These calculated values have been blurred a little, so none is exact

approximate HSE06 gives Nb on Hf's site next to S on O's site in monoclinic HfO2 (remark: a level of Nb_Hf–S_O may be missing) a transition level for +5/+3 relative to the VBM of 1.16 eV.